Machine-learning estimates, not calculations

Task: estimate the estimated r2SCAN+rVV10 result for Fm-3m Co2FeAl(111) on P-3m1 La2O2S(0001) (remark: this method failed a lab check: work of separation).
Answer: W$_{sep}$ 2.33 J/m²

Task: estimate the estimated r2SCAN+rVV10 result for Im-3m Cs(100) on Fm-3m PbSe(100) (remark: this method failed a lab check: work of separation).
Answer: W$_{sep}$ 0.49 J/m²

Task: estimate the estimated r2SCAN+rVV10 result for Si(110) on Li$_{2}$AgSb(110).
Answer: W$_{sep}$ 1.51 J/m²

Task: estimate the estimated r2SCAN+rVV10 result for CaAg(010) on CsPbF$_{3}$(100) (remark: this method failed a lab check: work of separation).
Answer: W$_{sep}$ 1.27 J/m²

Q: What does estimated r2SCAN+rVV10 give for PbBr$_{2}$(001) on Zn$_{3}$Mo$_{2}$O$_{9}$(001)?
A: The W$_{sep}$ is 0.44 J/m².

Task: estimate the estimated r2SCAN+rVV10 result for LaH$_{2}$(111) on MgWO$_{4}$(010) (remark: this method failed a lab check: work of separation).
Answer: W$_{sep}$ 0.96 J/m²

Q: What does estimated r2SCAN+rVV10 give for Gd$_{2}$BiO$_{2}$(101) on SmRh(110)?
A: The W$_{sep}$ is 1.62 J/m².

Q: What does estimated r2SCAN+rVV10 give for MnF$_{2}$(110) on K$_{2}$PdCl$_{4}$(100)?
A: The W$_{sep}$ is 0.21 J/m².

Q: What does estimated r2SCAN+rVV10 give for fcc Co(111) on Ni$_{3}$Si(111)?
A: The W$_{sep}$ is 4.86 J/m².

Q: What does estimated r2SCAN+rVV10 give for Ni(111) on a litharge-structured SnO(001) substrate (remark: this method failed a lab check: a work of adhesion's change between two substrates)?
A: The W$_{sep}$ is 1.97 J/m².

Task: estimate the estimated r2SCAN+rVV10 result for hexagonal Co(10$\bar{1}$0) on TaB$_{2}$(0001).
Answer: W$_{sep}$ 4.97 J/m²

Task: estimate the estimated r2SCAN+rVV10 result for Fd-3m ZrMo2(100) on I4/mmm HfH2(101).
Answer: W$_{sep}$ 3.11 J/m²

Task: estimate the estimated r2SCAN+rVV10 result for LaSn$_{3}$(110) on NbIr(100).
Answer: W$_{sep}$ 3.36 J/m²

Q: What does estimated r2SCAN+rVV10 give for I41/amd TiO2(101) on Fd-3m Ca2Ta2O7(110)?
A: The W$_{sep}$ is 1.14 J/m².

Q: What does estimated r2SCAN+rVV10 give for IrSi(010) on Hf$_{2}$Ge(112)?
A: The W$_{sep}$ is 3.7 J/m².

Q: What does estimated r2SCAN+rVV10 give for Pb(111) on a N-terminated ε-Fe2N-structured Ta$_{2}$N(11$\bar{2}$1) substrate (remark: this method has passed no lab check, and failed one on pairs that react)?
A: The W$_{sep}$ is 0.93 J/m².